Q: What does ML-r²SCAN+D4 give for Al17BiLa2Pd4 (C222_1)?
A: The heat of formation is -0.5 eV per atom.

Q: What does ML-r²SCAN+rVV10 give for amorphous Al55Hf35Bi10 oxide (remark: a learned potential made the glass)?
A: The tensile modulus is 138 GPa.

Task: estimate the ML-r²SCAN+rVV10 result for the (001) surface of Sc3AsSe6 (Imma).
Answer: valence band maximum below the vacuum level 5.7 eV

Task: estimate the ML-r²SCAN+rVV10 result for a neutral As vacancy defect in As7GeIn6RbS15 (P1) (arsenic-rich environment).
Answer: formation energy 0.8 eV

Task: estimate the ML-r²SCAN+rVV10 result for amorphous Ba47.8Zr1.5O50.7 (remark: a learned potential made the glass).
Answer: density 5.5 g/cm^3

Task: estimate the ML-r²SCAN+rVV10 result for amorphous Ta64Y21Mg9Al6 oxide (remark: a learned potential made the glass).
Answer: tensile modulus 101 GPa

Task: estimate the ML-DFT (r2SCAN) result for YTaC4 (P6/mmm).
Answer: intraband plasma energy at the r2SCAN level 5.5 eV

Q: What does ML-DFT (r2SCAN) give for AuHg4Na8Ni3 (10-10) (P31m)?
A: The γ_surf is 0.3 J m⁻².

Q: What does ML-r²SCAN with HSE06 band edges give for Ni3Si on AlGaAs2(001) (remark: this method failed a lab check)?
A: The electron barrier height is 0.9 eV.

Q: What does ML-DFT (r2SCAN) give for Ni3Zr on amorphous ZrO2 (remark: a learned potential made the glass)?
A: The unrelaxed work of separation is 3.0 J m⁻².

Task: estimate the ML-DFT (r2SCAN) result for the (110) surface of Ca3Ga2O6 (I4/mmm) (from the bulk band edges).
Answer: valence band maximum below the vacuum level 5.0 eV

Task: estimate the ML-r²SCAN+rVV10 result for monolayer WS2 supported on TiN(100).
Answer: unrelaxed work of separation W_sep 0.7 J m⁻²

Q: What does ML-r²SCAN+rVV10 give for the (100) surface plane of copper magnesium tin sulfide (Cu2MgSnS4) (I-4)?
A: The γ_surf is 0.9 J m⁻².

Task: estimate the ML-r²SCAN+rVV10 result for RbFe2Se3 (Cmcm) (remark: without LO-TO splitting).
Answer: highest phonon wavenumber at q = 0 (without LO–TO splitting) 316 cm⁻¹

Q: What does ML-r²SCAN with HSE06 band edges give for a Si-on-In antisite in Al3In3S8Si (P222) (remark: further charges may be stable)?
A: The trap level E_t − E_v (1+/0) is 0.9 eV.

Task: estimate the ML-DD-RSH-CAM result for a Li substitutional on Cd in Cd2H2O6S (C2/c) (remark: further charges may be stable).
Answer: trap level E_t − E_v (1+/0) 1.6 eV